# Approximate values from a learned model (not first-principles results)

triclinic ScCuW2O8 (P-1), (001) slab, from the bulk band edges
functional: ML-HSE06
ionization potential (IP): 6.76 eV

largely disordered La on amorphous Al2O3
functional: ML-r2SCAN
remark: a learned potential made the glass
rigid work of separation: 3.67 J/m^2

cubic BeO2 (Pa-3), (100) slab
functional: ML-r2SCAN
ionization potential (IP): 6.60 eV

Hf2Zn2GeSi (C2/m)
functional: ML-r2SCAN
free-carrier plasma frequency: 3.40 eV

VSb2 contact to AlGaN2(0001)
functional: ML-r2SCAN with HSE06 band edges
remark: this method failed a lab check
Schottky barrier to the conduction band: 1.22 eV

monoclinic ZnNbF6 (P2_1)
functional: ML-HSE06
predicted Eg: 2.45 eV

Ce5AmTe4I4 (C2/m)
functional: ML-r2SCAN+rVV10
G: 14.1 GPa

monoclinic (BF3)(PF3) (P2_1/m)
functional: ML-r2SCAN+rVV10
CBM effective mass: 2.03 m_e

tetragonal YGaSb (I4_1md)
functional: ML-r2SCAN
G: 25.3 GPa

rhombohedral LiTaF6 (R-3), selenium-for-fluorine substitution (Se_F)
functional: ML-HSE06
remark: further charges may be stable
(+/0) donor level above the valence band: 4.26 eV

BeO(10−10) covered by W(110)
functional: ML-r2SCAN+rVV10 with HSE06 band edges
Schottky barrier to the conduction band: 5.20 eV

Pt7Cu contact to β-Ga2O3(100)
functional: ML-r2SCAN with HSE06 band edges
remark: this method failed a lab check
Schottky barrier to the conduction band: 0.98 eV